The (111) face of Ga$_2$Ti [P4/mmm] was studied in ML-DFT (r2SCAN), where its work function Φ equals 4.33 eV. Within ML-DFT (r2SCAN), Zn$_2$Rh$_4$W [R$\bar{3}$m] is found to have a predicted VBM–CBM gap of 0.00 eV. Within ML-r2SCAN+rVV10, a Pna2$_1$ ZnSiN$_2$(010)/Fm$\bar{3}$m CaF$_2$(110) stack (remark: this method failed a lab check) is found to have a work of separation W$_{sep}$ of 1.08 J m-2. Ge$_{0.67}$Zr$_{0.21}$Zn$_{0.08}$Bi$_{0.04}$O$_x$ glass was studied in ML-DFT (r2SCAN) (remark: a learned potential made the glass), where its static dielectric constant equals 10.1. single-layer WSSe (S side down) contacted by Sb(0001) was studied in ML-r2SCAN+rVV10 with HSE06 band edges (remark: this method failed a lab check), where its n-SBH equals 0.26 eV. Within ML-GW (G0W0@r2SCAN), BeSr$_2$P$_2$ [Cmc2$_1$] is found to have a predicted VBM–CBM gap of 1.74 eV. monolayer h-BN on Ti2CCl2 was studied in ML-r2SCAN+rVV10, where its unrelaxed work of adhesion equals 0.26 J m-2. single-layer MoSi$_2$N$_4$ contacted by Pd(100) was studied in ML-r2SCAN+rVV10, where its unrelaxed work of adhesion equals 0.70 J m-2.